ML-r²SCAN+U gives a (0001)-oriented Sc2O3 surface [R-3c] (from the bulk band edges) an ionisation energy of 4.89 eV.
ML-r²SCAN+rVV10 gives the (110) surface of In4SbP3 [Cmcm] an ionisation energy of 5.18 eV.
ML-r2SCAN gives amorphous SiO2/HfO2 with a mixed-oxide dipole layer (75% Ra, 25% U) (remark: a learned potential made the glass; this method failed a lab check; the HfO2 is largely crystalline) a threshold-voltage change (ΔVTH) of -0.772 V.
ML-r2SCAN predicts that AlGa4 [I4/mmm] has a formation energy of 0.11 eV/atom.
ML-HSE06 + spin-orbit coupling predicts that the interface of SiGe (75% Ge) with SiGe (62.5% Ge) on a (001) Si0.25Ge0.75 substrate (remark: this method failed a lab check) has a VBO (first layer − the second layer) of 0.08 eV.
ML-r²SCAN+U gives V2GdGaO4 [P-3m1] a conduction-band effective mass of 0.73 m_e.
ML-r²SCAN+U gives MnSnVO6 [P2_12_12] a formation energy of -2.09 eV/atom.
ML-r²SCAN with HSE06 band edges predicts that a Cd monovacancy in KAg3Cd(CN)6 [P312] (in the growth that favours it most) (remark: further charges may be stable) has a defect formation enthalpy with the Fermi energy at midgap of 2.53 eV.
ML-r2SCAN gives a film of RhAs on InGaAs2(110) an interface energy of 0.70 J m-2.
ML-r²SCAN+rVV10 gives the (001) surface of Rb13NbI3O5 [P-1] a workfunction of 2.32 eV.
ML-r2SCAN predicts that BaBS3 [P21/c] (at 300 K) has a phonon thermal conductivity of the isotopically pure crystal of 0.84 W/mK.
ML-r2SCAN gives La2Ni2Si [Cmcm] a plasma energy ħω_p of 2.75 eV.
ML-r2SCAN predicts that K4NaCe3VO11 [Cm] has a bulk modulus B of 67 GPa.
ML-DD-RSH-CAM gives Rh on B's site in Ca3B2P4 [C2/c] (remark: further charges may be stable) a transition level ε(0/+) measured from the VBM of 0.51 eV.
ML-r2SCAN predicts that the In_Ag + Ag_In antisite pair in YAgIn [P-62m] (charge: 0) has a total energy change on exchanging the positions of two nearby atoms of 0.51 eV.
ML-r²SCAN+rVV10 with HSE06 band edges predicts that monoclinic BiS2(10-1) with an orthorhombic NiGe(101) overlayer (remark: this method failed a lab check) has a ΦBn of 0.59 eV.
ML-r2SCAN gives a (11-21)-oriented MnRhSb surface [P-62m] a workfunction of 4.41 eV.
ML-r²SCAN with HSE06 band edges predicts that ScSe on InGaP2(110) (remark: this method failed a lab check) has a ΦBn of 0.84 eV.
ML-r²SCAN with HSE06's shift predicts that amorphous Zr0.58Bi0.24Al0.18O1.79 (remark: a learned potential made the glass; this method failed a lab check) has an estimated Tauc bandgap Eg of 4.10 eV.
ML-r2SCAN gives the (10-14) surface of Li2CaAu3 [P63/mmc] a workfunction of 3.19 eV.
ML-r2SCAN gives a Hf3Zr electrode on Al2O3, interfacial oxygen 7 nm⁻² (remark: a learned potential made the glass) an unrelaxed Wad of 2.48 J m-2.
ML-r²SCAN with hybrid band edges gives amorphous Ga0.8Nd0.2O1.5 on monolayer MoSe2 (remark: a learned potential made the glass; this method failed a lab check; 4f levels left out) a conduction band offset (CBO, the insulator relative to the semiconductor) of 0.66 eV.
ML-r2SCAN gives a (20-1)-oriented Ti6IrGe3 surface [P2_1/m] a ΔE_F* (r2SCAN) of -2.75 eV.
ML-RPBE predicts that a (0001)-oriented Sc2InN surface [R-3m] has a DFT (RPBE) adsorption energy for H* of -1.26 eV.